formula	symmetry	case	method	remark	result
Mo3Ge5	P4/mmm	-	ML-r2SCAN, from the Fermi surface	-	average plasma frequency 3.33 eV
Ca3CdAl8S16	P-4m2	(001) surface	ML-r²SCAN	-	IP 5.23 eV
Nb	Im-3m	dilute W solute	ML-r²SCAN	-	enthalpy of solution from the pure element -0.05 eV
Sr2Mg3Zr3Co2O15	Cm	-	ML-r²SCAN	without LO-TO splitting	highest optical phonon frequency at Γ 755 cm⁻¹